formula & space group & case & method & remark & result \\
\hline
Y₂Cu₂Ag & Cmmm, No. 65 & - & ML-DFT (r2SCAN) & - & heat of formation -0.3 eV per atom \\
ZrZn₂In & P4/mmm, No. 123 & - & ML-DFT (r2SCAN) & - & estimated bandgap energy 0.0 eV \\
OsGa & Pm3̄m, No. 221 & - & ML-DFT (r2SCAN) & - & incompressibility 261 GPa \\
Sn₂O(CN₂) & Pccn, No. 56 & Al substituting for Sn & ML-hybrid DFT (HSE06) & further charges may be stable & (0/-1) acceptor level above the valence band 1.4 eV \\
Sr0.5Ca0.5HfO3/KTaO3 on PbTiO3(001) & - & - & an ML model of a dielectric-dependent hybrid+SOC & this method failed a lab check & valence band step from KTaO₃ to Sr₀.₅Ca₀.₅HfO₃ -0.1 eV \\
Sr₂Mg₃Cl₁₀ & C2/m, No. 12 & - & ML-DFT (r2SCAN) & - & hole mass 5 mₑ \\
a-Si₂₀.₉Al₁₄.₂Ca₆.₇O₃₄.₉N₂₃.₃ & - & - & ML-r²SCAN with HSE06's shift & a learned potential made the glass; this method failed a lab check & estimated optical band gap (Tauc) 5.2 eV \\
La₀.₅Bi₀.₅Ga₀.₅Sc₀.₅O₃/SrHfO₃ interface, strained to PbTi₀.₅Ge₀.₅O₃ (001) & - & - & an ML model of a dielectric-dependent hybrid+SOC & this method failed a lab check & valence band step from SrHfO₃ to La₀.₅Bi₀.₅Ga₀.₅Sc₀.₅O₃ 1.2 eV \\
HgGa₂Se₂S₂ & R3̄m, No. 166 & Eu substituting for Hg & ML-r²SCAN+rVV10 with HSE06 band edges & further charges may be stable & (+1/0) donor level above the valence band 0.9 eV \\
YB₁₂–ZnTe (110) interface & - & - & ML-r²SCAN with HSE06 band edges & this method failed a lab check & n-type barrier height 0.9 eV \\
amorphous Si20Sb15S50Te15 & - & - & ML-hybrid DFT (HSE06) & a learned potential made the glass & estimated gap without tail states 2.4 eV \\
La₂In₃Cu₃ & Pmmm, No. 47 & (112) slab & ML-DFT (r2SCAN) & - & workfunction 3.4 eV \\
Sr3CaTe4 & Cmmm & at 300 K & ML-r²SCAN+rVV10 & - & κ_lat without phonon-isotope scattering 7 W/(m·K) \\
Hg₅Al₂S₈ & Cmce, No. 64 & - & ML-r²SCAN+rVV10 & - & heat of formation -0.6 eV per atom \\
HgF₂ (111) (Fm3̄m)/NaN₃ (011̄2) (R3̄m) stack & - & - & ML-r²SCAN+rVV10 & this method failed a lab check & W_sep 0.8 J/m² \\
TaSAt₃ & P2/c, No. 13 & - & ML-r²SCAN and r²SCAN+rVV10 & - & static k value 11 \\
CdSnAs₂ (110) (I4̄2d) contacted by Mn₂Au (103) (I4/mmm) & - & - & ML-r²SCAN+rVV10 with HSE06 band edges & this method failed a lab check & n-type barrier height -0.4 eV \\
GaP/AlAs on GaAs(110) & - & - & ML-HSE06+SOC & this method failed a lab check & valence band step from AlAs to GaP 0.2 eV \\
YMg₁₁Cu & C2/m, No. 12 & (001) slab & ML-RPBE & - & DFT-RPBE adsorption energy E_ads of H -0.3 eV \\
P-3m1 Nd2O2Se(01-11) on F-43m AlAs(110) & - & - & ML-r²SCAN+rVV10 with HSE06 band edges & 4f levels left out & valence band step from AlAs to Nd₂O₂Se -0.8 eV \\
Ti₃Cu₄Ge₂ & P6̄2m, No. 189 & (101̄0) slab & ML-DFT (r2SCAN) & - & specific surface energy 2.0 J/m² \\
Sr₂GeAl & Pmc2₁, No. 26 & - & ML-DFT (r2SCAN) & - & estimated bandgap energy 0.0 eV \\
SiGe₂Sb₄ & P4̄2m, No. 111 & - & ML-hybrid DFT (HSE06) & - & estimated bandgap energy 0.0 eV \\
WCoAs₂ & P6₃/mmc, No. 194 & - & ML-DFT (r2SCAN) & - & average linear thermal expansion coefficient at room temperature 8 10⁻⁶/K \\